Estimates for ideal, clean interfaces

With estimated r2SCAN+rVV10, we obtain for cubic ScSe(100)/NaCl-type LiI(110) (remark: this method failed a lab check: work of separation) an ideal work of separation of 0.26 J/m^2.

With estimated r2SCAN+rVV10, we obtain for hexagonal PtSn(10-10)/tetragonal SnO(001) (remark: this method failed a lab check: work of separation) an ideal work of separation of 0.44 J/m^2.

With estimated r2SCAN+rVV10, we obtain for cubic Fe(110)/cubic TiPtGe(110) (remark: this method failed a lab check: work of separation) an ideal work of separation of 4.17 J/m^2.

Calculations on hexagonal AuSn(10-10)/rhombohedral KSmS2(0001) with estimated r2SCAN+rVV10 (remark: this method failed a lab check: work of separation) yield an ideal work of separation of 0.3 J/m^2.

Calculations on NaCl-type PaAs(100)/palmierite-type Ba3V2O8(0001) with estimated r2SCAN+rVV10 (remark: this method failed a lab check: work of separation) yield an ideal work of separation of 0.7 J/m^2.

Calculations on rhombohedral NiS(11-20)/orthorhombic Sc2Se3(001) with estimated r2SCAN+rVV10 (remark: this method failed a lab check: work of separation) yield an ideal work of separation of 1.03 J/m^2.

With estimated r2SCAN+rVV10, we obtain for Pnma PtSi(100) on Fm-3m Rb2Te(111) (remark: this method failed a lab check: work of separation) an ideal work of separation of 0.59 J/m^2.

With estimated r2SCAN+rVV10, we obtain for face-centered cubic Rh(111)/hexagonal Na3P(0001) (remark: this method failed a lab check: work of separation) an ideal work of separation of 1.21 J/m^2.

With estimated r2SCAN+rVV10, we obtain for orthorhombic K2PtS2(001)/orthorhombic PtF4(010) an ideal work of separation of 1.53 J/m^2.

Calculations on body-centered cubic Mo(110)/rhombohedral RbPrSe2(10-14) with estimated r2SCAN+rVV10 (remark: this method failed a lab check: work of separation) yield an ideal work of separation of 1.46 J/m^2.

With estimated r2SCAN+rVV10, we obtain for face-centered cubic Ac(111)/hexagonal AlN(0001)A (remark: this method failed a lab check: work of separation) an ideal work of separation of 2.83 J/m^2.

Calculations on Fm-3m Li2S(110) on P-4m2 Ga2AsP(100) [zincblende (110)] with estimated r2SCAN+rVV10 yield an ideal work of separation of 1.3 J/m^2.

Calculations on Fm-3m Ag(111) on P6/mmm VB2(10-12) with estimated r2SCAN+rVV10 yield an ideal work of separation of 2.44 J/m^2.

Calculations on orthorhombic RuB2(001)/orthorhombic Mg2SiO4(100) with estimated r2SCAN+rVV10 (remark: this method failed a lab check: work of separation) yield an ideal work of separation of 2.09 J/m^2.

With estimated r2SCAN+rVV10, we obtain for CrB-type TaB(001)/tetragonal Ta2Ni(110) an ideal work of separation of 5.85 J/m^2.

Calculations on full-Heusler Co2FeSi(110)/hexagonal TaB2(0001) with estimated r2SCAN+rVV10 yield an ideal work of separation of 4.91 J/m^2.

Calculations on cubic YB6(111)/rhombohedral La4Ti3O12(0001) with estimated r2SCAN+rVV10 (remark: this method failed a lab check: work of separation) yield an ideal work of separation of 1.45 J/m^2.

Calculations on Be(0001) in contact with MoN(10−10) with estimated r2SCAN+rVV10 (remark: this method has passed no lab check, and failed one on pairs that react) yield an ideal work of separation of 2.66 J/m^2.

With estimated r2SCAN+rVV10, we obtain for hexagonal Ta2GaC(0001)/cubic Laves phase YRh2(111) an ideal work of separation of 4.04 J/m^2.

Calculations on antifluorite Rh2P(100)/hexagonal WN(10-10) with estimated r2SCAN+rVV10 yield an ideal work of separation of 3.09 J/m^2.

Calculations on orthorhombic TiSi(110)/hexagonal Cd(0001) with estimated r2SCAN+rVV10 yield an ideal work of separation of 1.45 J/m^2.

Calculations on cubic CoSi(100)/body-centered cubic V(110) with estimated r2SCAN+rVV10 yield an ideal work of separation of 4.9 J/m^2.

With estimated r2SCAN+rVV10, we obtain for Zn(0001) in contact with BaSO4(100) (remark: this method failed a lab check: a work of adhesion's change between two substrates) an ideal work of separation of 0.33 J/m^2.

Calculations on P21/m TaSe3(10-2) on Immm K2PtS2(001) with estimated r2SCAN+rVV10 (remark: this method failed a lab check: work of separation) yield an ideal work of separation of 0.47 J/m^2.

With estimated r2SCAN+rVV10, we obtain for Os(0001) in contact with tetragonal zirconia-structured HfO2(001) (remark: this method failed a lab check: a work of adhesion's change between two substrates) an ideal work of separation of 1.57 J/m^2.

With estimated r2SCAN+rVV10, we obtain for hexagonal Zr(0001)/trigonal GeO2(10-10) (remark: this method failed a lab check: work of separation) an ideal work of separation of 4.24 J/m^2.

With estimated r2SCAN+rVV10, we obtain for cubic ScB12(111)/orthorhombic Ba2PdF6(100) (remark: this method failed a lab check: work of separation) an ideal work of separation of 1.5 J/m^2.

Calculations on hexagonal TaB2(10-11)/tetragonal MoSi2(001) with estimated r2SCAN+rVV10 yield an ideal work of separation of 2.63 J/m^2.

With estimated r2SCAN+rVV10, we obtain for Pu2C3-type Y2C3(100)/cubic SrZrO3(100) (remark: this method failed a lab check: work of separation) an ideal work of separation of 1.8 J/m^2.

With estimated r2SCAN+rVV10, we obtain for hexagonal Hf(0001)/cubic ScAl3(111) an ideal work of separation of 3.27 J/m^2.

With estimated r2SCAN+rVV10, we obtain for Fm-3m Cu(111) on R-3m KPrS2(10-14) (remark: this method failed a lab check: work of separation) an ideal work of separation of 0.9 J/m^2.

With estimated r2SCAN+rVV10, we obtain for P63/mmc CuScO2(11-20) on Pnma CaSnO3(010) an ideal work of separation of 1.8 J/m^2.